amorphous Y29B51Ta20 was studied in ML-r2SCAN (remark: a learned potential made the glass), where its mass density (ρ) equals 7.12 g/cm³.
As9Ir10Pd5 in P4/ncc was studied in ML-PBEsol, where its electron-phonon resistivity at 300 K equals 53 μΩ-cm.
Within ML-r2SCAN, Y4Al2SnN4 in P63/mmc is found to have a predicted band-gap energy of 0.00 eV.
C₁₀H₂₀I₂Si₂ in P1̄ was studied in ML-r2SCAN+rVV10, where its hole mass equals 4.2 m0.
The (101) face of Sc₃In₂N₂ in P2₁2₁2₁ was studied in ML-r2SCAN, where its E_vac − E_F equals 3.45 eV.
Within ML-HSE06, the Liᵢ defect in V₂O₅ in Cc (remark: further charges may be stable) is found to have a (+/0) thermodynamic transition level above the valence band edge of 2.58 eV.
a-Se₇₁Sb₁₅Ge₁₂As₂ was studied in ML-r2SCAN+D3 (remark: a learned potential made the glass), where its formation energy per atom equals -0.12 eV atom⁻¹.
1L α-In₂Se₃ (tetrahedral In down) on a WSi₂(110) electrode was studied in ML-r2SCAN+rVV10, where its work per unit area to rigidly separate the interface equals 1.67 J m⁻².
a-Si₀.₇₉Li₀.₂₁O₀.₆₃N₀.₇₁ was studied in ML-r2SCAN with HSE06's shift (remark: a learned potential made the glass; this method failed a lab check), where its predicted E_Tauc equals 5.21 eV.
Ti4V4Ga2Pt2N3 in P4/mmm was studied in ML-r2SCAN, where its electron-phonon resistivity at 300 K equals 61 μΩ-cm.
a-Al₂O₃-La₂O₃-SiO₂ (molar ratio 57:29.9:13.1) was studied in ML-HSE06 (remark: a learned potential made the glass), where its predicted bandgap with tail states equals 5.32 eV.
amorphous Si90N10 at 2.543 g/cm³ was studied in ML-r2SCAN (remark: a learned potential made the glass), where its total dielectric constant (electronic + ionic) equals 17.9.
amorphous Si78Sc11Al7Y4 oxynitride with 23% N was studied in an ML model of a learned potential, where its mass density (ρ) equals 2.73 g/cm³.
Within ML-r2SCAN, Sm₃AlO₆ in Cmc2₁ is found to have a conduction-band effective mass of 1.02 m0.
The (20-3) surface of CrMn3 in Cm was studied in ML-r2SCAN, where its E_vac − E_F equals 4.14 eV.
the In₀.₂₅Al₀.₆₂₅Ga₀.₁₂₅As₀.₂₅P₀.₇₅/AlAs heterojunction, pseudomorphic on InP(001) was studied in ML-HSE06 with spin–orbit coupling (remark: this method failed a lab check), where its CBM of AlAs relative to In₀.₂₅Al₀.₆₂₅Ga₀.₁₂₅As₀.₂₅P₀.₇₅ equals 0.08 eV.
TlLaSn₃Se₅ in R3m was studied in ML-r2SCAN, where its conduction-band effective mass equals 0.31 m0.
Within ML-QSGW, KSn3OsF3 in Pm-3m is found to have a predicted band-gap energy of 2.72 eV.
The (101) face of Ba₃In₂P₄ in C2/c was studied in ML-r2SCAN+rVV10, where its VBM depth below vacuum equals 3.69 eV.
Within ML-r2SCAN, a-HfO₂-Nb₂O₅-ZrO₂ (molar ratio 45.1:22:32.9) (remark: a learned potential made the glass) is found to have a total dielectric constant (electronic + ionic) of 21.4.
the InAlAs (In content 50%)/AlAs heterojunction, pseudomorphic on GaAs(110) was studied in ML-HSE06 with spin–orbit coupling (remark: this method failed a lab check), where its VBM of In₀.₅Al₀.₅As relative to AlAs equals 0.50 eV.
a-SiO₂-SrO-Sc₂O₃ (molar ratio 53.3:38:8.7) was studied in ML-r2SCAN (remark: a learned potential made the glass), where its formation energy per atom equals -3.23 eV atom⁻¹.
Ca₂Ni₂W₅O₁₄ in R3 was studied in ML-r2SCAN+U, where its ΔE_f equals -2.14 eV atom⁻¹.
Within ML-r2SCAN, ordered Hf₀.₅Ti₀.₅O₂ in Pnna is found to have a static dielectric constant κ of 33.9.
LiIn4P3Te2 in I-4m2 was studied in ML-r2SCAN+rVV10, where its elastic shear modulus equals 21.1 GPa.
Sn₅VLaBi in Pmm2 was studied in ML-r2SCAN, where its elastic shear modulus equals 33.1 GPa.
KAg3Cl4 in I-42m was studied in ML-HSE06, where its predicted band-gap energy equals 2.63 eV.
GdAl₃Ni₂Ag₆Pt in P3̄m1 was studied in ML-r2SCAN+rVV10, where its ΔE_f equals -0.31 eV atom⁻¹.
Within ML-r2SCAN+rVV10, Ga and Te on each other's sites in Ga2TeSe2 in R-3m (charge: 0) is found to have a swap energy ΔE_swap for two nearby atoms of 2.22 eV.
Al₂SiSe in I4̄2d was studied in ML-HSE06, where its high-frequency dielectric constant equals 8.6.
Within ML-r2SCANh, YSi₂N₃ in Pnma (remark: without LO-TO splitting) is found to have a highest-frequency Γ mode without LO–TO splitting of 998 cm^-1.
The (101) face of Mn₂GeO₅ in I4₁/a was studied in ML-r2SCAN, where its surface energy equals 0.95 J m⁻².